Surrogate-model predictions

{"compound": "P63/mmc RhTe(10-10) on Pm-3n V3Si(110)", "method": "ML-r2SCAN+rVV10", "ideal work of separation [J/m2]": 3.76}
{"compound": "R32 Ni3S2(10-11) on P63/mmc AuSn(10-10)", "method": "ML-r2SCAN+rVV10", "ideal work of separation [J/m2]": 1.05}
{"compound": "CuAu(101)/CeO₂(110) (fluorite type) interface", "method": "ML-r2SCAN+rVV10", "remark": "this method failed a lab check: a work of adhesion's change between two substrates", "ideal work of separation [J/m2]": 1}
{"compound": "Ta₂Si(101) on top of Cu₃PSe₄(010)", "method": "ML-r2SCAN+rVV10", "remark": "this method failed a lab check: work of separation", "ideal work of separation [J/m2]": 2.66}
{"compound": "Ag₃Sn(001) on top of Hf(10-11)", "method": "ML-r2SCAN+rVV10", "ideal work of separation [J/m2]": 2.95}
{"compound": "CaS(100) on top of InBr(010)", "method": "ML-r2SCAN+rVV10", "ideal work of separation [J/m2]": 0.36}
{"compound": "NiAs(10-10) on top of ScTaO₄(110)", "method": "ML-r2SCAN+rVV10", "remark": "this method failed a lab check: work of separation", "ideal work of separation [J/m2]": 0.6}
{"compound": "NbTe₄(110) on top of AgInSe₂(101)", "method": "ML-r2SCAN+rVV10", "remark": "this method failed a lab check: work of separation", "ideal work of separation [J/m2]": 0.31}